Estimated by a model fitted to DFT

* HfO$_2$ (hafnium dioxide) in Pca2$_1$, vacancy–nickel complex (V$_{\mathrm{Hf}}$–Ni$_{\mathrm{i}}$): ML-predicted HSE06 hybrid DFT (remark: shallow levels aren't counted) charge-state transition level (-/0) referenced to the VBM 1.92 eV
* alpha-aluminium oxide in R$\bar{3}$c, bromine–lithium complex (Br$_{\mathrm{O}}$–Li$_{\mathrm{Al}}$): estimated HSE06 hybrid DFT (remark: shallow levels aren't counted) charge-state transition level (0/+) referenced to the VBM 1.41 eV